Within ML-r²SCAN+rVV10, a Na(100)/LiF(100) junction (remark: this method failed a lab check) is found to have an ideal work of separation (W_sep) of 0.1 J/m^2.
Within ML-r²SCAN+rVV10, a Ba₂BiSbO₆(011̄2)/Mo₂C(101) junction (remark: this method failed a lab check) is found to have an ideal work of separation (W_sep) of 2.4 J/m^2.
an Al(100)/Sr₂Nb₂O₇(010) junction was studied in ML-r²SCAN+rVV10 (remark: this method failed a lab check), where its ideal work of separation (W_sep) equals 0.9 J/m^2.
a hexagonal BN(0001)/Si(100) junction was studied in ML-r²SCAN+rVV10 (remark: this method failed a lab check), where its ideal work of separation (W_sep) equals 0.3 J/m^2.
Within ML-r²SCAN+rVV10, an Ag(111)/CuInS₂(110) junction (remark: this method failed a lab check) is found to have an ideal work of separation (W_sep) of 1.1 J/m^2.
Within ML-r²SCAN+rVV10, a CdF₂(111)/Ba₂PCl(101̄4) junction (remark: this method failed a lab check) is found to have an ideal work of separation (W_sep) of 1.0 J/m^2.
P4/mmm TiAl(110) on C2/c Y2GeO5(10-1) was studied in ML-r²SCAN+rVV10 (remark: this method failed a lab check), where its ideal work of separation (W_sep) equals 1.6 J/m^2.
Within ML-r²SCAN+rVV10, a SrTe(100)/TiO₂(101) [I4₁/amd] junction (remark: this method failed a lab check) is found to have an ideal work of separation (W_sep) of 0.5 J/m^2.
Within ML-r²SCAN+rVV10, a NiSb₂(010)/La₂O₂Te(101) junction (remark: this method failed a lab check) is found to have an ideal work of separation (W_sep) of 0.5 J/m^2.
Within ML-r²SCAN+rVV10, an Ir₂P(111)/YAlO₃(001) junction (remark: this method failed a lab check) is found to have an ideal work of separation (W_sep) of 1.5 J/m^2.
Within ML-r²SCAN+rVV10, a PbI₂(0001)/InP(111)A junction, coincidence cell 3 (remark: this method failed a lab check) is found to have an ideal work of separation (W_sep) of 0.3 J/m^2.
a ZnPtF₆(011̄2)/MoSe₂(0001) junction was studied in ML-r²SCAN+rVV10 (remark: this method failed a lab check), where its ideal work of separation (W_sep) equals 0.2 J/m^2.
Within ML-r²SCAN+rVV10, a Cu₃Ge(001)/cubic LaAlO₃(110) junction (remark: this method failed a lab check) is found to have an ideal work of separation (W_sep) of 1.0 J/m^2.
Within ML-r²SCAN+rVV10, an Ir₄Si₅(100)/Bi(011̄2) junction (remark: this method failed a lab check) is found to have an ideal work of separation (W_sep) of 1.5 J/m^2.
I4/mcm V5Si3(110) on P63/m Ba4Ta2O9(10-10) was studied in ML-r²SCAN+rVV10 (remark: this method failed a lab check), where its ideal work of separation (W_sep) equals 1.2 J/m^2.
Within ML-r²SCAN+rVV10, a GdTaO₄(001)/TaON(100) junction (remark: this method failed a lab check) is found to have an ideal work of separation (W_sep) of 2.5 J/m^2.